According to ML-DFT-r2SCAN, Ba5TaN5 (space group P212121, no. 19) has a clamped-ion permittivity ε∞ computed with the r2SCAN functional of 6.32.
At the ML-DFT-r2SCAN level, the (110) surface of Sr5Cu (space group Cm) shows a vacuum work function of 2.57 eV.
At the ML-r2SCAN with HSE06 band edges level, F substituting for O in ordered Mg0.5Zn0.5O (space group Pmc21, no. 26) (remark: further charges may be stable) shows a donor level (+1/0) above Ev of 3.79 eV.
According to ML-r2SCAN+rVV10, a-In-Al-Ga-Si-O (cation ratio In:Al:Ga:Si = 56:23:15:6) (remark: a learned potential made the glass) has a formation energy per atom (E_form) of -2.21 eV/atom.
At the ML-r2SCAN+U level, SrBaNbReO6 (space group P1, no. 1) shows an incompressibility of 179 GPa.
At the ML-DFT-HSE06 level, BaGa2Si2O8 (space group P21/c, no. 14) shows a predicted bandgap of 6.05 eV.
At the ML-DFT-r2SCAN level, the AlSb (001)–CaBi2 interface shows an interfacial energy of -0.17 J m⁻².
According to ML-DFT-r2SCAN, Co on AlN(10-10) has an interfacial energy of 3.41 J m⁻².
At the ML-DFT-r2SCAN level, the AlSb (001)–MoNi4 interface shows an interfacial energy of 0.38 J m⁻².
At the ML-DFT-r2SCAN level, a crystalline Ta3MoN4 electrode on a-ZrO2 (remark: a learned potential made the glass; this method failed a lab check) shows an effective metal work function of 4.44 eV.
At the ML-DFT-r2SCAN level, SrGa2Sn3 (space group P-62c) shows a modulus of rigidity of 17.3 GPa.
At the ML-DFT-r2SCAN level, Hf2ZrNiPt3P4 (space group Pm) shows a predicted bandgap of 0.00 eV.
At the ML-r2SCAN+rVV10, quasi-harmonic to first order level, SrRh2Sb (space group R-3m, no. 166) shows an αV/3 at room temperature (r2SCAN) of 11.2 ppm/°C.
According to ML-DFT-r2SCAN, RbCr5S8 (space group C2/m, no. 12) has a hole eff. mass of 2.28 m0.
According to ML-r2SCAN+U, YCr2FeAsO9 (space group Imma) has a hole eff. mass of 4.0 m0.
According to ML-DFT-r2SCAN, a Zr2SiO6(100) slab (space group I41/amd, no. 141) has an ionisation energy of 7.43 eV.
At the ML-DFT-r2SCAN level, Ac3AgGe2Te2S2 (space group P21/m, no. 11) shows a predicted bandgap of 0.34 eV.
According to ML-r2SCAN+rVV10 with HSE06 band edges, Ga substituting for Sn in SnPO3F (tin(II) monofluorophosphate) (space group P21/c, no. 14) (in the growth that favours it most) (remark: further charges may be stable) has a ΔHf (EF = E_VBM + Eg/2) of 1.51 eV.
According to ML-DD-RSH-CAM with spin-orbit coupling, ordered Sr0.5Ca0.5F2 (space group I41/amd, no. 141) has a predicted bandgap of 11.26 eV.
According to ML-DFT-HSE06, a RbSbS2(110) slab (space group P21/c, no. 14) (from the bulk band edges) has an ionisation energy of 4.71 eV.
At the ML-r2SCAN with HSE06 band edges level, a H interstitial in Li3PO4 (trilithium phosphate) (space group Pmn21, no. 31) (in the growth that favours it most) (remark: further charges may be stable) shows a ΔHf (EF = E_VBM + Eg/2) of 2.33 eV.
At the ML-r2SCAN+rVV10 with HSE06 band edges level, cubic HfN (100) on top of cubic Rb2O (110) (remark: this method failed a lab check) shows an electron injection barrier of 0.14 eV.
At the ML-DFT-r2SCAN level, the Ge (111)–TiSb2 interface shows an interfacial energy of 0.87 J m⁻².
At the ML-DFT-r2SCAN level, Ti2V2Ru (space group I4/mmm, no. 139) shows a modulus of rigidity of 81 GPa.